Machine-learning estimates, not calculations

Q: What does surrogate HSE06 give for Crᵢ diffusion in polar orthorhombic HfO₂ (2+ charge state)?
A: The migration barrier is 2.76 eV.